Surrogate-model predictions

Q: What does ML-estimated r²SCAN+rVV10 give for a yellow TlI(111)/tetragonal Cu2ZnGeSe4(101) stack?
A: The work per unit area to separate the interface into two free surfaces is 0.38 J/m2.

Task: estimate the ML-estimated r²SCAN+rVV10 result for Im-3m Li(100) on C2/m Nb2Se(001).
Answer: work per unit area to separate the interface into two free surfaces 1.23 J/m2

Task: estimate the ML-estimated r²SCAN+rVV10 result for Pmn21 TaIrTe4(001) on Cmcm YGe(010).
Answer: work per unit area to separate the interface into two free surfaces 1.15 J/m2

Task: estimate the ML-estimated r²SCAN+rVV10 result for Pm-3m Ti3AlC(100) on P212121 KAs(001) (remark: this method failed a lab check: work of separation).
Answer: work per unit area to separate the interface into two free surfaces 0.83 J/m2